Estimates, from a fitted model

For each compound: ML-estimated band gap [eV]; ML-estimated volume per atom [Å³]; ML-estimated Debye temperature [K]
N₀.₈Cu₀.₂ is 3.63 13.3 249
Ba3AsS4Br is 2.83 29 206
In₁.₁₆Ga₀.₈₄Te₃ is 1.06 33 172
BaHgZr₀.₀₈Ge₀.₉₂Se₄ is 2.34 29 169
Ca₃.₇₃Er₀.₂₇Sb₃ (#220) is 0.92 30 241
Nd0.91Ho0.09As3O9 is 4.72 13.5 386
Li₂Te₀.₉₆Se₀.₀₄ is 3.12 23 284
S₀.₉₇As₀.₀₃ is 2.65 27 186
Nd₃W(FO₂)₃ is 3.82 13.4 369
BaMg₂AlN₃ (#194) is 2.89 14.1 484
Sr₄LaPO₈ is 5.66 15.4 392
Ta₀.₁Nb₁.₉Cu₃O₈ (#2) is 2.48 12.1 377
Ga₀.₆₈In₀.₃₂As₀.₁P₀.₉ is 2.04 22 371
Al₀.₁₃Ga₀.₈₇As is 1.57 23 342
SrScAgO₃ is 3.60 14.5 370
K₁.₉Cs₀.₁S is 2.32 34 235
HgGa2O4 is 2.98 11.9 327
Cs0.992Lu1.096Ho0.0276In0.0024S2 is 3.70 28 237
Sr₀.₁Ba₀.₉P₆ is 1.76 24 260
Rb₃Na(WO₄)₂ is 5.57 18.5 230
P-3m1 Cs2.1Ag0.9DyP2O8 is 4.31 16.8 287
Zn₀.₉₈Cu₀.₀₂O is 3.22 12.0 419
Sn0.06Pb0.94LiF2.8O0.1 is 4.87 12.9 278
TaAg7Sn2Sb2Te11 is 0.51 29 145